Values estimated by a neural network (not first-principles results):

When a neutral O vacancy in La4NbO10Sb (space group Pmmm, No. 47) (O-rich) is calculated with ML-DFT (r2SCAN), the ΔEf is 4.42 eV.